| crystal | symmetry | case | method | remark | result |
|---|---|---|---|---|---|
| tetragonal FeLiGe | P4/nmm, tetragonal | - | ML-r2SCAN meta-GGA | - | modulus of elasticity in shear 33.4 GPa |
| Pb3SnTe4 | P4/mmm | neutral Pb vacancy, Pb-rich | ML-r2SCAN+rVV10 | - | ΔEf 1.06 eV |
| amorphous Hf51Si49 oxynitride with 50% N | - | - | ML-r2SCAN+rVV10 | a learned potential made the glass | elastic modulus 154 GPa |
| InGaAs (In fraction 0.6875)/In0.9375Ga0.0625As0.8125P0.1875 heterojunction grown on Al0.5Ga0.5As(001) | - | - | ML-HSE06+SOC | this method failed a lab check | valence band offset ΔEv (positive if lower in In0.9375Ga0.0625As0.8125P0.1875) 0.02 eV |
| Sr2TiO4(001) (K2NiF4 structure) with a RuAl(110) overlayer | - | - | ML-r2SCAN+rVV10 with HSE06 band edges | - | Schottky barrier height for electrons 0.45 eV |
| rhombohedral ordered GeS0.5Se0.5 | R3m, rhombohedral | antimony atom occupying a selenium lattice site (Sb_Se) | ML-r2SCAN+rVV10 with HSE06 band edges | further charges may be stable | acceptor ionization energy (0/-) 0.06 eV |
| orthorhombic Hg4RhSr | Cmmm, orthorhombic | - | ML-r2SCAN meta-GGA | - | predicted bandgap energy 0.00 eV |
| melt-quenched amorphous Ti0.54Ge0.35Mg0.11O1.89 | - | - | ML-r2SCAN with HSE06's shift | a learned potential made the glass; this method failed a lab check | predicted Tauc gap 4.29 eV |
| cubic Cu3Y3Sb4 | I-43d, cubic | (100) facet, from the bulk band edges | ML-HSE06 hybrid DFT | - | ionization energy 4.22 eV |
| AgCoO2(10-10) covered by Pt(110) | - | - | ML-r2SCAN+rVV10 with HSE06 band edges | this method failed a lab check | Schottky barrier height for electrons 1.30 eV |
| WB | Pnma | (001) surface | ML-r2SCAN meta-GGA | - | workfunction 4.50 eV |
| tetragonal CuAg2GeS4 | I-42m, tetragonal | (001) facet | ML-r2SCAN+rVV10 | - | workfunction 5.36 eV |
| hexagonal germanium monoxide | P-62m, hexagonal | - | ML-r2SCAN+U | - | average linear thermal expansivity at T = 300 K 15.6 ppm/K |
| orthorhombic Sc5Si2Sb2 | Cmce, orthorhombic | - | ML-r2SCAN meta-GGA | - | modulus of elasticity in shear 46.1 GPa |
| RbDyO2(10-11)/RuSi(110) | - | - | ML-r2SCAN+rVV10 with HSE06 band edges | 4f levels left out | valence band offset ΔEv (positive if lower in RuSi) -2.94 eV |
| ZrPdZn | P-62m | - | ML-r2SCAN meta-GGA | - | formation energy per atom -0.60 eV atom⁻¹ |
| tetragonal Cu6ScGe2 | P4/mmm, tetragonal | - | ML-r2SCAN meta-GGA | - | modulus of elasticity in shear 42.2 GPa |
| Ru(11-20)/1L-phosphorene junction | - | - | ML-r2SCAN+rVV10 with HSE06 band edges | this method failed a lab check | Schottky barrier height for electrons 0.68 eV |
| hexagonal InAuLu | P-62m, hexagonal | gold vacancy diffusion, path: the easiest | ML-r2SCAN on a learned potential's paths | - | diffusion barrier 2.01 eV |
| orthorhombic copper gallium sulfide | Ibam, orthorhombic | - | ML-HSEsol | - | high-frequency relative permittivity 6.20 |
| MgO(100) covered by CuAl2(110) | - | - | ML-r2SCAN+rVV10 with HSE06 band edges | this method failed a lab check | Schottky barrier height for electrons 2.78 eV |
| tetragonal Sc2Ca2GeSeS6 | I-42d, tetragonal | - | ML-r2SCAN+rVV10 | - | formation energy per atom -1.84 eV atom⁻¹ |
| Bi(0001)/1L-MoS2 junction | - | - | ML-r2SCAN+rVV10 with HSE06 band edges | this method failed a lab check | Schottky barrier height for electrons 0.18 eV |
| amorphous As28Se63Te9 | - | - | ML-r2SCAN+D3 | a learned potential made the glass | energy of formation 0.01 eV atom⁻¹ |
| β-Al1.5In0.25Ga0.25O3/β-(Al0.625Ga0.375)2O3 heterojunction grown on β-Al1.5Ga0.5O3(010) | - | - | an ML model of a dielectric-dependent hybrid+SOC | this method failed a lab check | conduction band offset ΔEc (positive if lower in β-Al1.5In0.25Ga0.25O3) 0.44 eV |
| monoclinic VCa2Li3As2SO12 | C2, monoclinic | (11-2) facet | ML-r2SCAN meta-GGA | - | γ_surf 0.73 J/m² |
| orthorhombic Sc3PoTe2 | Immm, orthorhombic | (105) facet | an ML model of the study of adsorption in HSE06 (starting from r2SCAN's structures) | - | HSE06 adsorption energy of F -2.20 eV |
| PdGeS4 | C2/m | interstitial H | ML-DD-RSH-CAM | further charges may be stable | trap level Et − Ev (+/0) 0.96 eV |
| monoclinic OsBiNi23MnO28 | Cc, monoclinic | - | ML-r2SCAN+U | - | predicted bandgap energy 0.43 eV |
| amorphous Ga8Se73S19 | - | - | ML-r2SCAN+rVV10 | a learned potential made the glass | formation energy E_f -0.03 eV atom⁻¹ |
| tetragonal Ga11Os20Hf14 | I4/m, tetragonal | - | ML-r2SCAN meta-GGA | - | intraband plasma frequency 2.26 eV |
| Pnma GeSe(001) on P-3m1 SnSe2(0001) | - | - | ML-r2SCAN+rVV10 with HSE06 band edges | - | valence band offset ΔEv (positive if lower in SnSe2) 0.96 eV |